Estimated by a model fitted to DFT

formula	space group	case	method	remark	result
zinc-blende ZnSe	-	Cu_Zn-C_i complex	estimated HSE06	-	energy lowering upon pairing, Cu_Zn(0) + C_i(+1) → Cu_Zn–C_i(+1) 1.36 eV
diamond-cubic Ge	Fd-3m	Ga_Ge substitutional defect and one O atom in an interstitial position side by side	estimated HSE06	-	binding energy (Fermi level at the valence band's top) 0.12 eV
tetragonal SrTiO3	-	complex of Y on the Ti sublattice and Lu at a site normally held by Ti at nearest-neighbour separation	ML-HSE06	-	charge-neutral pair binding energy -0.02 eV
C	Fd-3m	nearest-neighbour pair of one Li atom in an interstitial position and an interstitial Co atom	estimated HSE06	shallow levels aren't counted	+2/+1 ionization level above the VBM 2.26 eV
monoclinic HfO2	-	Mg on Hf's site next to Re on Hf's site	ML-estimated HSE06	-	complex binding energy with E_F at the conduction band's bottom -0.89 eV
tetragonal rutile SnO2	-	Ca-on-Sn substitution and a single W atom replacing Sn side by side	ML-estimated HSE06	-	binding energy with pair and constituents neutral 5.17 eV
wurtzite GaN	-	1NN complex of the Cu interstitial with B substituting for Ga	estimated HSE06	-	charge-neutral pair binding energy 0.83 eV
InGaZnO4	P2/m	As substituting for In next to an O_Zn substitution, an ordered alloy	estimated HSE06	shallow levels aren't counted	location of ε(0/-1) above the valence band edge 2.92 eV
hafnon, HfSiO4	-	Sn on Hf's site next to a vacancy of Si	ML-HSE06	-	binding energy with the Fermi level at the valence band's top 0.23 eV
rhombohedral LaAlO3	-	substitutional Ti on the Al sublattice paired with a V_O vacancy	estimated HSE06	shallow levels aren't counted	ε(+3/+2) referenced to the valence band edge 3.32 eV
4H-SiC	-	Cl on Si's site next to interstitial Co	ML-HSE06	-	stabilization energy of the pair in Cl_Si(0) + Co_i(0) → Cl_Si–Co_i(0) 2.22 eV
wurtzite AlN	P63mc	vacant Al site paired with substitutional Re on the Al site at nearest-neighbour distance	estimated HSE06	shallow levels aren't counted	0/-1 level relative to the VBM 2.22 eV
HfZrO4	Pc	nearest-neighbor pair of a Cd atom occupying a Zr site and C in place of one Zr atom, an ordered alloy	ML-estimated HSE06	-	fixed-charge binding energy for C_Zr(-2) + Cd_Zr(-2) → C_Zr–Cd_Zr(-4) 0.05 eV
hexagonal La2O3	-	tin atom occupying a lanthanum site next to interstitial oxygen	surrogate HSE06	shallow levels aren't counted	-1/-3 level below the conduction band minimum 1.48 eV
alpha-BeO	-	Y_Be substitution paired with an extra, interstitial H atom	estimated HSE06	-	binding energy associated with Y_Be(+1) + H_i(+1) → Y_Be–H_i(+2) -0.4 eV
bcc Mo	-	Te substituting Mo and migrating via a Mo vacancy	surrogate r2SCAN	-	hopping barrier for long-range diffusion 1.78 eV
bixbyite Y2O3	-	nearest-neighbor pair of a cobalt interstitial and a niobium atom occupying an yttrium site	ML-predicted HSE06	-	binding energy (positive if they attract) (Nb_Y(+1) + Co_i(+1) → Nb_Y–Co_i(+2)) 0.15 eV
α-Al2O3	-	complex of Li in place of one Al atom and Sn substituting for Al	ML-HSE06	shallow levels aren't counted	ε(0/-1) referenced to the valence band edge 1.07 eV
cubic Sc2O3	Ia-3	Na on Sc's site next to Re on Sc's site	estimated HSE06	-	binding energy (positive if they attract) (Fermi level at the conduction band's bottom) -0.72 eV
α-quartz SiO2	P3221	nearest-neighbor pair of Te at an O site and Na on the Si site	ML-HSE06	shallow levels aren't counted	transition level above valence band (-1/-3) 5.37 eV
YF3	-	I_int [+1], orthorhombic	surrogate HSE06	-	long-range migration barrier 0.92 eV
zinc-blende GaSb	-	vacancy-mediated Sn_Ga (V_Ga partner), q = +2	estimated HSE06	-	long-range migration barrier 1.97 eV
beta-Si3N4	P63/m	Cr_i defect in the first coordination shell of interstitial H	estimated HSE06	shallow levels aren't counted	position of the 0/-1 level above the VBM 4.4 eV
cuprite Cu2O	-	Sb_Cu-Ni_i complex	estimated HSE06	-	pair binding energy for a Fermi level at the valence band's top -0.96 eV
2H-MoS2	P63/mmc	complex of F replacing a S atom and a Cu atom at an interstitial site	surrogate HSE06	shallow levels aren't counted	+2/+1 charge-state transition energy above the VBM 0.1 eV
orthorhombic Si2N2O	-	complex of Ga at a Si site and Y in place of one Si atom	ML-predicted HSE06	-	binding energy (positive if they attract) (between neutral defects) 0.67 eV
Ru	P63/mmc	Ru-site B with an adjacent Ru vacancy, hcp	surrogate r2SCAN	-	hopping barrier for long-range diffusion 1.6 eV
ZrO2	P21/c	mobile interstitial Cl carrying total charge +3, monoclinic	estimated r2SCAN	-	hopping barrier for long-range diffusion 2.1 eV
zincite (ZnO)	-	Na_Zn-Ta_Zn pair	ML-estimated HSE06	-	complex binding energy for total charge +2 1.47 eV
cubic BN	-	Si occupying one N site as a nearest neighbour of a single Be atom replacing B	surrogate HSE06	-	complex binding energy for total charge -2 -1.53 eV
β-Ga2O3	C2/m	Se on O's site next to Ti on Ga's site	estimated HSE06	-	complex binding energy, Se_O(+2) + Ti_Ga(+1) → Se_O–Ti_Ga(+3) -0.79 eV
quartz-type GeO2	-	C_O-Cu_i pair	ML-predicted HSE06	shallow levels aren't counted	transition level above valence band (+2/+1) 1.54 eV